Estimates, from a fitted model

ML-estimated volume per atom [Å³]
Na2PtC6N6: 19.2
Mg0.4Co0.6Ti2O5 (Cmcm): 11.2
Mn₃Fe₄As₆O₂₄: 12.3
Yb6Na20Au13: 26
YbSn₀.₉₉Ge₀.₀₁Au: 24
TbNiAg₂ intermetallic: 18.2
PrOF: 15.2
rubidium manganese bromide Rb₂MnBr₄: 35
HoSi₂Ru: 16.9
VMg₃H₃O₃F₃: 9.3
Ta2MoS8 (P1): 22
Ni₂Si₃O₈ (P4₃32, No. 212): 9.6
K2ZnPHO5: 13.7
yttrium nickel boride Y₄NiB₁₃: 10.8
H₆GaSe₂C₁₀NBr₄: 16.8
Y2Ni21Al6: 12.6
TbAl₉Ni₃ intermetallic: 16.1
EuHoCuO3: 14.8
Y₂Te₄O₁₁: 14.7
La₂PbSe₅Zn: 26
Ta4.2Nb0.8As3: 17.1
Zn₃Na₂H₁₀S₃O₁₈: 9.9
sodium lithium niobium oxide Na₀.₁Li₀.₉NbO₃: 10.8
SrCe₄Cd intermetallic: 37
Hg₇InSe₆Cl₅: 27
Ba2Y(SSe2)3: 27
gadolinium scandium rhenium oxide Gd₉Sc₃ReO₂₀: 13.9
barium potassium phosphide Ba₂KP₇ (P2₁/c, No. 14): 27
BaLi₂SiSe₄: 25
Co3Bi3Pb2ClO9: 15.8
Pr2H5Rh3Se10 (P21/c): 18.4
barium sodium gallium oxide BaNaGa₅O₉: 13.7